## K5Na3Mo4O16 [P1], interstitial H
ML-HSE06 results
remark: further charges may be stable
transition level above valence band (0/-1): 5.0 eV

## V3W on amorphous HfO2
ML-r2SCAN results
remark: a learned potential made the glass
unrelaxed work of separation: 3.5 J/m²

## P [Cmce], dilute Ge solute
ML-r²SCAN+rVV10 results
heat of solution from its element: 0.7 eV

## rhombohedral Ti₂V₃InSn [R3̄m]
ML-r²SCAN+rVV10 results
bulk modulus: 110 GPa

## orthorhombic HgZn₂S₃ [Cmc2₁]
ML-r²SCAN and r²SCAN+rVV10 results
static dielectric constant: 11

## interface of AlₓGa₁₋ₓN (x = 0.25) with In₀.₀₆₂₅Al₀.₂₅Ga₀.₆₈₇₅N, strained to In₀.₁₈₇₅Ga₀.₈₁₂₅N (0001)
ML-HSE06 + spin-orbit coupling results
remark: this method failed a lab check
hole barrier from the first layer into the second: 0.0 eV

## monoclinic Na₂Re₃S₆ [C2/c]
ML-HSE06 results
predicted band gap: 2.2 eV

## a-ZrO₂/Cr₃Mn interface, interfacial oxygen 4.5 nm⁻²
ML-r2SCAN results
remark: a learned potential made the glass; this method failed a lab check
effective work function: 4.3 eV